A fitted model's guesses for materials that may not exist (not first-principles results).

RaCa5O6 in No. 12, temp. 300 K / ML-r2SCAN / four-phonon scattering as a percentage of all scattering of heat-carrying phonons 11
Ti4Cd3Ga3As3Se4O5 in No. 1, temp. 300 K / ML-r2SCAN / four-phonon scattering as a percentage of all scattering of heat-carrying phonons 10